Surrogate-model predictions

diamond cubic Si, 1NN complex of a single B atom replacing Si with the Be interstitial | ML-estimated HSE06 | binding energy for B_Si(-1) + Be_i(+2) → B_Si–Be_i(+1) 1.04 eV
zinc-blende GaSb, phosphorus on the gallium site beside phosphorus replacing a gallium atom | estimated HSE06 | pair binding energy for a Fermi level at the conduction band's bottom 0.46 eV
rutile SnO2 (P42/mnm), first-neighbour pair formed by the K_i defect and the Ca-on-Sn substitution | ML-predicted HSE06 | stabilization energy of the pair in Ca_Sn(0) + K_i(+1) → Ca_Sn–K_i(+1) 0.62 eV
cubic BN, Si on B's site next to Y on B's site | surrogate HSE06 | binding energy when E_F lies at mid-gap 0.01 eV